# ML estimates (not first-principles results)

- monoclinic Y3LaGe2Te2 (Pm, No. 6): ML-r2SCAN+rVV10 plasma frequency 1.23 eV
- Rb3NaRu2O8 (C2/c): ML-DFT (r2SCAN) (remark: without LO-TO splitting) highest zone-center phonon frequency 859 cm-1
- Nb64Ge29As7 glass (at.%): ML-r2SCAN with HSE06's shift (remark: a learned potential made the glass; this method failed a lab check) predicted Tauc gap 2.79 eV
- cubic Pd7La (Fm-3m, No. 225): ML-DFT (r2SCAN) predicted band gap 0.00 eV
- amorphous In2O3–ZnO–Ga2O3 (48 mol% In2O3, 42.5 mol% ZnO, 9.4 mol% Ga2O3): ML-r2SCAN+rVV10 (remark: a learned potential made the glass) Young's modulus 106 GPa
- cubic thallium tantalum selenide (Tl3TaSe4) (I-43m, No. 217): ML-DFT (r2SCAN) electronic permittivity by r2SCAN 7.10
- orthorhombic Au3Ag2Cu3(1 0 3) surface (Immm, No. 71): ML-DFT (r2SCAN) surface energy 1.13 J/m2
- Cu with As in solid solution (600 K): ML-DFT (r2SCAN) free energy of segregation to grain boundaries -0.60 eV
- monoclinic K4Sc4FeTe9Pb2Se2 (C2, No. 5), neutral selenium monovacancy (V_Se), under selenium-rich conditions: ML-r2SCAN+rVV10 formation energy 4.07 eV
- tetragonal Sr2ZnN2(001)/orthorhombic FeSe2(001) stack: ML-r2SCAN+rVV10 (remark: this method failed a lab check) work of separation 0.99 J/m²
- triclinic SnTlCsS3 (P-1, No. 2): ML-hybrid DFT (HSE06) predicted band gap 2.77 eV
- amorphous Na47Te53 (at.%): ML-DFT (r2SCAN) (remark: a learned potential made the glass) static dielectric constant 17.7
- tetragonal CuAlS2(110)/tetragonal ZnGeAs2(110) heterojunction: ML-r2SCAN+rVV10 with HSE06 band edges valence offset (film less substrate) -1.07 eV
- triclinic Ga3Sc2Dy3O12 (P1, No. 1): ML-DFT (r2SCAN) (remark: 4f levels left out) predicted band gap 4.89 eV
- orthorhombic Ti2ZrGe(1 0 0) surface (Cmcm, No. 63): ML-DFT (r2SCAN) work function 3.79 eV
- BaxSr1−xHfO3 (x = 0.5)/BaxPb1−xZrO3 (x = 0.5) heterojunction on LaInO3(001): an ML model of a dielectric-dependent hybrid + SOC (remark: this method failed a lab check) hole barrier from the first layer into the second -0.96 eV
- In0.1875Al0.125Ga0.6875As0.375P0.625/GaAs0.8125P0.1875 on Ge(110): ML-HSE06 + SOC (remark: this method failed a lab check) hole barrier from the first layer into the second -0.25 eV
- bilayer Hg3AsSe4I: ML-r2SCAN+rVV10 (remark: this method failed a lab check) work of separation 0.314 J/m²
- cubic manganese (Mn) (P4132, No. 213), dilute limit of Se doping: ML-DFT (r2SCAN) heat of solution from its element -0.20 eV
- film of PdSb2 on Si(100), with Ir segregation: ML-DFT (r2SCAN) interface energy 0.61 J/m²
- amorphous Mo65Fe14Hf13Sr8 oxide: ML-DFT (r2SCAN) (remark: a learned potential made the glass) static dielectric constant 12.8
- La7ScTa8O8N16 (Cm), (10-1) surface: ML-DFT (r2SCAN) surface energy 1.49 J/m2
- amorphous Si8Ta5Se53W34: ML-r2SCAN+rVV10 (remark: a learned potential made the glass) formation energy -0.39 eV/atom
- CsSnBr3 (P1): ML-r2SCAN and r2SCAN+rVV10 static dielectric constant 12.2
- orthorhombic AlAu3Sr4(0 1 1) surface (Pmm2, No. 25): ML-r2SCAN+rVV10 surface energy 0.68 J/m2
- CaHf5 (P6/mmm), (11-20) surface: ML-r2SCAN+rVV10 work function 3.55 eV
- monoclinic VNbO4(1 1 0) surface (C2/m, No. 12), from the bulk band edges: ML-r2SCAN+U ionization energy 5.32 eV
- Ru4SeS7 (R-3), Se migration by the vacancy mechanism, charge: 1, path: the easiest: ML-r2SCAN on a learned potential's paths migration barrier 2.66 eV
- In3Ru on top of a-Al2O3: ML-DFT (r2SCAN) (remark: a learned potential made the glass; this method failed a lab check) effective work function 3.95 eV
- monolayer GaS supported on V(110): ML-r2SCAN+rVV10 with HSE06 band edges (remark: this method failed a lab check) electron barrier 1.46 eV
- rhombohedral ZnGeO3(0001)/tetragonal ZnSnAs2(110) heterojunction: ML-r2SCAN+rVV10 with HSE06 band edges valence offset (film less substrate) -2.63 eV
- monoclinic DyCrB2O6 (C2/c, No. 15): ML-r2SCAN+U (remark: without LO-TO splitting) highest zone-center phonon frequency 1254 cm-1